* amorphous iron-tantalum-boron (81 at.% Fe, 8 at.% Ta and 11 at.% B): ML-r²SCAN (remark: a learned potential made the glass) formation energy per atom 0.09 eV atom⁻¹
* a-Ni7Ti3: ML-r²SCAN (remark: a learned potential made the glass) formation energy per atom -0.29 eV atom⁻¹
* non-crystalline germanium-tellurium-selenium (16 at.% Ge, 49 at.% Te and 35 at.% Se): ML-r²SCAN+rVV10 (remark: a learned potential made the glass) formation energy per atom -0.01 eV atom⁻¹
* non-crystalline In34.5Y10.9O27.3N27.3: ML-r²SCAN+rVV10 (remark: a learned potential made the glass) formation energy per atom -1.39 eV atom⁻¹
* non-crystalline (Ba0.82Pb0.18)O: ML-r²SCAN+rVV10 (remark: a learned potential made the glass) formation energy per atom -2.49 eV atom⁻¹
* amorphous zirconium-tantalum-silicon (45 at.% Zr, 35 at.% Ta and 20 at.% Si): ML-r²SCAN (remark: a learned potential made the glass) formation energy per atom -0.22 eV atom⁻¹
* amorphous Sn56Ta28In16 oxide: ML-r²SCAN+rVV10 (remark: a learned potential made the glass) formation energy per atom -2.15 eV atom⁻¹
* amorphous Si52La27Co21 oxide: ML-r²SCAN+rVV10 (remark: a learned potential made the glass) formation energy per atom -3.04 eV atom⁻¹
* non-crystalline cobalt-boron (48 at.% Co and 52 at.% B, density 1.993 g/cm³): ML-r²SCAN+rVV10 (remark: a learned potential made the glass) formation energy per atom 0.12 eV atom⁻¹
* amorphous Fe83Ca17 oxide: ML-r²SCAN+rVV10 (remark: a learned potential made the glass) formation energy per atom -2.23 eV atom⁻¹
* non-crystalline hafnium-boron-hydrogen (55 at.% Hf, 6 at.% B and 39 at.% H, density 2.162 g/cm³): ML-r²SCAN+rVV10 (remark: a learned potential made the glass) formation energy per atom -0.34 eV atom⁻¹
* amorphous Si92Al8 oxynitride with 10% N: ML-r²SCAN+rVV10 (remark: a learned potential made the glass) formation energy per atom -2.74 eV atom⁻¹
* non-crystalline IWO (W:In = 60:40): ML-r²SCAN+rVV10 (remark: a learned potential made the glass) formation energy per atom -2.13 eV atom⁻¹
* amorphous Si59Ba25La16 oxynitride with 13% N: ML-r²SCAN+rVV10 (remark: a learned potential made the glass) formation energy per atom -2.98 eV atom⁻¹
* amorphous Nb63Zr23Mg14 oxide: ML-r²SCAN+rVV10 (remark: a learned potential made the glass) formation energy per atom -3.04 eV atom⁻¹
* non-crystalline Zr-Hf-Sc-O (cation ratio Zr:Hf:Sc = 51:32:17): ML-r²SCAN+rVV10 (remark: a learned potential made the glass) formation energy per atom -3.71 eV atom⁻¹
* non-crystalline silver-indium-germanium-sulfur (22 at.% Ag, 8 at.% In, 16 at.% Ge and 54 at.% S): ML-r²SCAN+rVV10 (remark: a learned potential made the glass) formation energy per atom -0.30 eV atom⁻¹
* non-crystalline Sr/B/Ca-doped Ta2O5 (11 cation % Sr, 9 cation % B and 3 cation % Ca): ML-r²SCAN+rVV10 (remark: a learned potential made the glass) formation energy per atom -3.04 eV atom⁻¹
* non-crystalline gallium-germanium-tellurium-selenium (25 at.% Ga, 36 at.% Ge, 4 at.% Te and 35 at.% Se): ML-r²SCAN+rVV10 (remark: a learned potential made the glass) formation energy per atom -0.23 eV atom⁻¹
* amorphous Al88Mg12 oxide: ML-r²SCAN+rVV10 (remark: a learned potential made the glass) formation energy per atom -3.20 eV atom⁻¹
* amorphous La72Fe23Ti5 oxide: ML-r²SCAN+rVV10 (remark: a learned potential made the glass) formation energy per atom -3.40 eV atom⁻¹
* non-crystalline P-Si-Al-O (cation ratio P:Si:Al = 61:34:5): ML-r²SCAN+rVV10 (remark: a learned potential made the glass) formation energy per atom -2.52 eV atom⁻¹
* non-crystalline Bi-Ga-Nb-O (cation ratio Bi:Ga:Nb = 57:28:15): ML-r²SCAN+rVV10 (remark: a learned potential made the glass) formation energy per atom -1.78 eV atom⁻¹
* amorphous Si13Ge16Se57Te14: ML-r²SCAN+rVV10 (remark: a learned potential made the glass) formation energy per atom -0.22 eV atom⁻¹